Approximate values: calculated results with some random noise added.

Note on a nearest-neighbor Ge_Y–Ge_Y pair in cubic Y2O3: metastable charge-state transition level (2-/3-) referenced to the VBM with approximate HSE06 hybrid DFT is 5.36 eV.
Based on approximate HSE06 hybrid DFT, the metastable charge-state transition level (2-/3-) referenced to the VBM for Ba on Hf's site next to F on O's site in monoclinic HfO2 (P21/c) is estimated at about 5.93 eV.
Next is a nearest-neighbor V_Zr–F_O pair in zircon-type ZrSiO4, where approximate HSE06 hybrid DFT puts the metastable charge-state transition level (2-/3-) referenced to the VBM at about 2.18 eV.
The approximate HSE06 hybrid DFT number for the metastable acceptor ionization energy (0/-) of a nearest-neighbor Cu_i–Ca_Al pair in sapphire (Al2O3) is about 7.76 eV.
Note on a nearest-neighbor F_i–C_O pair in m-ZrO2 (remark: C_O–F_i can rearrange into a lower defect): metastable charge-state transition level (2-/3-) referenced to the VBM with approximate r2SCAN meta-GGA is 2.11 eV.
The metastable charge-state transition level (6+/5+) referenced to the VBM obtained with approximate HSE06 hybrid DFT for C on O's site next to interstitial H in bixbyite In2O3 (Ia-3) (remark: the host may rearrange around C_O–H_i(+5); C_O–H_i(+5) may not be converged) is about 1.33 eV.
Modelling a nearest-neighbor H_i–Zr_Si pair in alpha-quartz SiO2 with approximate HSE06 hybrid DFT, one finds that the metastable charge-state transition level (+/0) referenced to the VBM is about 5.73 eV.
